Approximate values: calculated results with some random noise added.

For reference, the approximate HSE06 binding energy Eb for neutral pair from neutral constituents (isolated defects minus complex) for Si on Ga's site next to Sn on In's site in CuAu-I ordered InGaAs2 (P-4m2, an ordered alloy) is -0.5 eV.
Evaluating the migration energy barrier along the [1 -1 0] direction for nitrogen diffusing interstitially in HZO (Pc, ordered ferroelectric, q=+3) with approximate HSE06 gives 1.68 eV.
Within the approximate PBE0 approximation, the (+1/0) defect level above the top of the valence band for the La_Zr–V_O center in HZO (Pc, chemically ordered alloy) takes the value about 3.92 eV.
With approximate HSE06, the binding energy Eb for Fermi level at the conduction band minimum (isolated defects minus complex) for the F_O–Ti_Zr center in monoclinic zirconia (P21/c) is 0.55 eV.
Based on approximate HSE06, the (+3/+2) defect level below the bottom of the conduction band for the Sc_Mg–V_O center in B1 magnesium oxide is estimated at about 4.1 eV.
Evaluating the shift in the Schottky barrier for electrons for S_Si at the a-Ni0.50Si0.50/Si contact (plane 3, site 2, 4 Si neighbours, sample 4) with approximate HSE06+SOC gives -1.2 eV.
Modelling β-Al0.25Ga1.75O3/β-AlGaO3 on β-AlGaO3(−201) (remark: this method failed a lab check: barrier for holes) with approximate dielectric-dependent hybrid+SOC, one finds that the valence band step from the second layer to the first layer is 0.36 eV.
